Compound	Symmetry	Case	Theory	Ionization energy [eV]
KNiO2	C2/m	(110) surface	ML-r²SCAN	3.12
Li3AlSiO5	Pna21	(320) surface	ML-r²SCAN	5.70
Ce2N2S	P-3m1	(10-13) face	ML-r²SCAN	4.92
sodium hexafluoroarsenate(V)	Fm-3m	(111) face	ML-r²SCAN	10.03